# Values estimated by a neural network for known or invented materials

KZnPO4 (P21)
functional: ML-r²SCAN
maximum longitudinal piezoelectric modulus e: 0.29 C/m²

SiSe5 (C2, #5)
functional: ML-r²SCAN+rVV10 and r²SCAN
maximum longitudinal piezoelectric modulus e: 0.34 C/m²

CaLaAsS (R3m, #160)
functional: ML-r²SCAN+rVV10 and r²SCAN
maximum longitudinal piezoelectric modulus e: 0.21 C/m²

GaGeAsS (P3m1, #156)
functional: ML-r²SCAN+rVV10 and r²SCAN
maximum longitudinal piezoelectric modulus e: 0.16 C/m²

Li5Tb4Si4O16F (I-4, #82)
functional: ML-r²SCAN
maximum longitudinal piezoelectric modulus e: 0.17 C/m²

ScCr3(BO3)4 (R32, #155)
functional: ML-r²SCAN+U and HSE06
maximum longitudinal piezoelectric modulus e: 0.42 C/m²

KCa2(AlO3)Cl2 (R32, #155)
functional: ML-r²SCAN
maximum longitudinal piezoelectric modulus e: 0.15 C/m²

Nb2NiRuSn2 (I-42d)
functional: ML-r²SCAN
maximum longitudinal piezoelectric modulus e: 1.40 C/m²

Tl3Co3Ta2S8 (C2, #5)
functional: ML-r²SCAN+rVV10 and r²SCAN
maximum longitudinal piezoelectric modulus e: 0.26 C/m²

Al2TeO6 (P321)
functional: ML-r²SCAN
maximum longitudinal piezoelectric modulus e: 0.09 C/m²

Co3AlP4 (I-42m, #121)
functional: ML-r²SCAN
maximum longitudinal piezoelectric modulus e: 0.25 C/m²

MgHg2CdS4 (I-42m, #121)
functional: ML-r²SCAN+rVV10 and r²SCAN
maximum longitudinal piezoelectric modulus e: 0.61 C/m²

SrLaSi3SbAs2S4 (R3m)
functional: ML-r²SCAN+rVV10 and r²SCAN
maximum longitudinal piezoelectric modulus e: 0.32 C/m²

ScInSeS (R3m, #160)
functional: ML-r²SCAN
maximum longitudinal piezoelectric modulus e: 1.51 C/m²

Ga4As3P (P-43m)
functional: ML-r²SCAN+rVV10 and r²SCAN
maximum longitudinal piezoelectric modulus e: 0.25 C/m²